Rough figures, taken from calculations and perturbed at random.

For a system consisting of vanadium migration by the interstitial mechanism in In2O3 (Ia-3, bixbyite, charge +5), the approximate HSE06 ΔE_m for 3D migration is about 1.53 eV.
System: H as an interstitial at the interface of Al0.25Ga0.75As on GaAs(001) (1.56×10¹⁴ per cm²); functional: approximate HSE06; energy of an interstitial at the interface relative to the main interface site: -0.01 eV.
According to approximate r2SCAN, the free energy of solute segregation to grain boundaries for La dissolved in Ti at 900 K equals about -0.36 eV.
For P in place of N at the interface of In0.25Ga0.75N on GaN(0001) (2.85×10¹⁴ per cm²), the approximate r2SCAN ΔE_seg (GaN bulk → interface) is about -0.4 eV.
Our approximate HSE06 estimate of the relative energy when substituting for Si in the bulk-like region of Si (main interface site = 0) for P in place of Ge or Si at the interface of Ge on Si(111) (1.95×10¹⁴ per cm²) is about -0.03 eV.
For a bilayer with ZrSSe on top of MoSeS, approximate r²SCAN+rVV10 with HSE06 band edges gives the CBO (ZrSSe − MoSeS) as -0.74 eV.
The predicted segregation energy relative to bulk silicon for tin substituted for germanium or silicon at the interface of Si0.75Ge0.25 grown on Si(110) (2D concentration of 1.19×10¹⁴ atoms per cm²) (remark: the alloy is an ordered stand-in), using approximate HSE06, is -0.07 eV.
Our approximate HSE06 estimate of the pair binding energy (energy released on pairing) for neutral pair from neutral constituents for F on O's site next to N on O's site in beta-Ga2O3 (C2/m) is about 2.70 eV.
